Estimates from a network trained on simulations for possibly hypothetical materials

Within ML-r²SCAN, amorphous Fe66Zr16Ti18 (remark: a learned potential made the glass) is found to have a ΔE_f of 0.04 eV atom⁻¹.

Within ML-r2SCAN+rVV10, melt-quenched amorphous 50.4La₂O₃–49.6SiO₂ (mol%) (remark: a learned potential made the glass) is found to have a ΔE_f of -3.55 eV atom⁻¹.

Within ML-r²SCAN, a-Co₈₆B₈Ba₆ (remark: a learned potential made the glass) is found to have a ΔE_f of 0.12 eV atom⁻¹.

Within ML-r²SCAN, amorphous Zr83B11P6 (remark: a learned potential made the glass) is found to have a ΔE_f of -0.18 eV atom⁻¹.

melt-quenched amorphous As₃₆Ge₄₆Se₁₈ was studied in ML-r2SCAN+rVV10 (remark: a learned potential made the glass), where its ΔE_f equals 0.04 eV atom⁻¹.

Within ML-r2SCAN+rVV10, melt-quenched amorphous 65.7Ta₂O₅–19.4Al₂O₃–14.8SiO₂ (mol%) (remark: a learned potential made the glass) is found to have a ΔE_f of -3.04 eV atom⁻¹.

Within ML-r2SCAN+rVV10, melt-quenched amorphous 61.5Al₂O₃–30.8B₂O₃–7.7GeO₂ (mol%) (remark: a learned potential made the glass) is found to have a ΔE_f of -2.91 eV atom⁻¹.

amorphous Ta72In28 oxynitride with 50% N was studied in ML-r2SCAN+rVV10 (remark: a learned potential made the glass), where its ΔE_f equals -1.92 eV atom⁻¹.